Machine-learning estimates, not calculations

estimated HSE06 hybrid DFT predicts that migration of the Si interstitial in ZrO₂ (zirconium oxide) (P2₁/c) (monoclinic, q = 0) has a migration barrier of 2.2 eV.